Machine-learning estimates (not simulated directly)

| Compound | Space group | Theory | ε″ (interband, 3 eV) |
|---|---|---|---|
| Sc₄Ni₅Zn | P4/mmm, No. 123 | ML-r2SCAN | 11 |